Surrogate-model predictions

Interstitially diffusing Mn, q = +1 in Cu2O [Pn-3m] (cuprite) was studied in ML-estimated HSE06, where its rate-limiting migration barrier equals 0.52 eV.
Within ML-estimated r2SCAN, vacancy-mediated Mn_C (V_C partner) with charge -1 in SiC [P63mc] (4H) is found to have an energy barrier for diffusion (excluding formation) of 4.4 eV.
Within ML-estimated r2SCAN, C on the O site paired with a O vacancy [-2] in La2O3 [P-3m1] (hexagonal) is found to have an energy barrier for diffusion (excluding formation) of 2.35 eV.
N_int(-1) in ZrO2 [P21/c] (monoclinic) was studied in surrogate HSE06, where its diffusion barrier equals 2.24 eV.
Within ML-predicted r2SCAN, diffusing Fe interstitials in the +2 charge state in silicon is found to have an energy barrier for diffusion (excluding formation) of 0.71 eV.
Interstitially diffusing Ru [+1] in YOF (rhombohedral) was studied in surrogate HSE06, where its migration energy equals 2.27 eV.
Interstitial Be atoms in charge state +2 in diamond was studied in surrogate r2SCAN, where its migration barrier equals 1.21 eV.
Within ML-r2SCAN, Ta on interstitial sites carrying total charge +2 in Ga2O3 [C2/m] (β-phase) is found to have a migration barrier of 1.22 eV.